Surrogate-model predictions

## ordered In0.5Ga0.5As (space group P-4m2), Bi interstitial migration, ordered zinc-blende, q=+1
ML-estimated DFT-r2SCAN results
migration barrier: 0.89 eV

## InP (space group F-43m), vanadium migration by the interstitial mechanism, zinc-blende, charge +3
surrogate DFT-r2SCAN results
migration barrier: 1.37 eV

## Ge (space group Fd-3m), Ta migration by the interstitial mechanism, diamond-cubic, charge 0
ML-predicted DFT-HSE06 results
migration barrier: 1.83 eV

## TiO2 (space group P42/mnm), Fe migration by the interstitial mechanism, rutile, charge +2
ML-predicted DFT-r2SCAN results
migration barrier: 1.39 eV

## CdTe (space group F-43m), W migration by the interstitial mechanism, zinc-blende, charge +3
estimated DFT-HSE06 results
migration barrier: 1.28 eV

## SrTiO3 (space group I4/mcm), Si interstitial migration, tetragonal, q=+2
ML-predicted DFT-r2SCAN results
migration barrier: 1.23 eV

## C (space group Fd-3m), Lu migration by the interstitial mechanism, diamond-cubic, charge +3
surrogate DFT-r2SCAN results
migration barrier: 2.85 eV

## GaP (space group F-43m), W migration by the interstitial mechanism, zinc-blende, charge +2
ML-DFT-HSE06 results
migration barrier: 1.29 eV

## ZnO, Zr interstitial migration, q=+2
estimated DFT-HSE06 results
migration barrier: 1.26 eV

## Si3N4 (space group P6_3/m), I interstitial migration, β-phase, q=-1
ML-estimated DFT-r2SCAN results
migration barrier: 0.1 eV

## ZrSiO4 (space group I4_1/amd), O-vacancy-assisted migration of O-site S, zircon-type, q=-2
ML-predicted DFT-HSE06 results
migration barrier: 4.43 eV

## SiO2 (space group P3_221), C interstitial migration, α-quartz, q=-2
estimated DFT-r2SCAN results
migration barrier: 1.98 eV

## CaF2 (space group Fm-3m), Ca-vacancy-assisted migration of Ca-site Cu, fluorite-type, q=-3
surrogate DFT-r2SCAN results
migration barrier: 1.63 eV

## LaAlO3 (space group R-3c), Co interstitial migration, rhombohedral, q=+2
estimated DFT-HSE06 results
migration barrier: 2.28 eV

## Au, Au-vacancy-assisted migration of Au-site Ta
ML-DFT-r2SCAN results
migration barrier: 0.98 eV

## MgO, O-vacancy-assisted migration of O-site Se, q=0
ML-DFT-r2SCAN results
migration barrier: 4.8 eV

## AlAs, He interstitial migration, q=0
ML-estimated DFT-r2SCAN results
migration barrier: 0.85 eV

## BAs (space group F-43m), N migration by the interstitial mechanism, zinc-blende, charge 0
ML-estimated DFT-r2SCAN results
migration barrier: 1.49 eV

## TiN, N-vacancy-assisted migration of N-site W
ML-DFT-r2SCAN results
migration barrier: 3.98 eV

## SnO2 (space group P4_2/mnm), C interstitial migration, rutile, q=+2
ML-estimated DFT-r2SCAN results
migration barrier: 1.25 eV

## HfO2 (space group Pca2_1), O-vacancy-assisted migration of O-site As, polar orthorhombic, q=-1
ML-predicted DFT-HSE06 results
migration barrier: 3.15 eV

## GeO2 (space group P3_121), N interstitial migration, α-quartz, q=-3
surrogate DFT-r2SCAN results
migration barrier: 1.53 eV

## Ga2O3 (space group C2/m), Al interstitial migration, β-phase, q=+1
surrogate DFT-HSE06 results
migration barrier: 1.17 eV

## In2O3 (space group Ia-3), H interstitial migration, bixbyite, q=-1
ML-estimated DFT-r2SCAN results
migration barrier: 1.32 eV

## ZnSe, Zn-vacancy-assisted migration of Zn-site Y, q=-1
ML-estimated DFT-HSE06 results
migration barrier: 1.68 eV

## GaAs (space group F-43m), Mn migration by the interstitial mechanism, zinc-blende, charge 0
surrogate DFT-HSE06 results
migration barrier: 0.41 eV

## SiC (space group F-43m), Zr interstitial migration, 3C, q=+1
surrogate DFT-r2SCAN results
migration barrier: 2.01 eV

## Si, B interstitial migration, q=0
ML-DFT-r2SCAN results
migration barrier: 0.78 eV

## BN (space group F-43m), Cu interstitial migration, zinc-blende, q=+2
ML-estimated DFT-r2SCAN results
migration barrier: 1 eV

## SnO (space group P4/nmm), Ti interstitial migration, tetragonal, q=+3
estimated DFT-r2SCAN results
migration barrier: 0.99 eV

## Al2O3 (space group R-3c), Li migration by the vacancy mechanism, corundum, on Al's site, paired with a vacancy of Al, charge -5
ML-DFT-r2SCAN results
migration barrier: 2.19 eV

## WS2 (space group P6_3/mmc), Y interstitial migration, bulk 2H, q=+3
ML-predicted DFT-r2SCAN results
migration barrier: 1.49 eV